Estimates, from a fitted model

For each compound: ML-estimated out-of-plane lattice constant [Å]; ML-estimated Debye temperature [kelvin]; ML-estimated microhardness [GPa]
BaNb2As2 (No. 139): 16.62 267 4.72
Zr2Al0.1Sn0.9C (No. 194): 16.62 423 3.85
Gd0.83Er0.17VO4 (No. 141): 6.23 401 6.1
Tb10Ga3Ru (P63/mmc): 8.95 210 2.84
LaMnPSe (P4/nmm): 10.12 246 2.83
Y0.15VBi0.85O4 (No. 141): 8.00 318 4.20
Ho4.4RuGa8.6 (No. 194): 7.73 311 5.1
Zr2Ru12Si7 (No. 174): 4.132 412 10.8
Sc2CoSi2Rh5 (No. 127): 3.948 391 8.8
MnOsGe (No. 189): 3.614 336 6.0
Li2Ni (P6/mmm): 4.762 361 1.09
Nb2SB0.02Rb0.98 (No. 194): 14.01 216 3.12
Tm2Al4Si2Rh (No. 139): 16.69 386 4.87
Ca2Pr2S2O3 (No. 139): 20.77 342 4.77
GdHoGe (No. 139): 11.24 248 3.10
LiGa0.9Sb0.1Se2O6 (No. 122): 9.98 336 3.80
Pb0.9748Ge0.0252 (No. 139): 6.80 102 0.253
B2Be2FKLiO6 (P-31c): 14.99 571 5.8
ErAgS2 (No. 113): 5.95 242 1.82
SnAs3 (R-3m): 13.32 231 1.92
I0.125SbCCl0.875 (P4/nmm): 8.43 151 1.81
LuFe0.72Ga0.28O3 (No. 185): 11.24 444 10.6
KCdNi2B2O6F (No. 163): 10.41 434 5.5
Be4NbB (P-3m1): 4.582 874 17.4
Eu0.17O4VY0.83 (No. 141): 6.31 448 6.9
NdCuWO (No. 129): 9.51 265 7.2
LaO4Ga (No. 191): 8.05 411 7.7
Ge0.12Sn0.88Sb4Te7 (No. 164): 25.05 170 0.62
As5F21Nd2 (No. 92): 8.38 227 1.62
Mo0.768Ti0.032B1.93C0.07 (No. 191): 6.42 792 19.3
BaAl2As (No. 122): 9.83 300 3.60
Ta2V1.17Si2.83 (No. 194): 6.48 468 15.0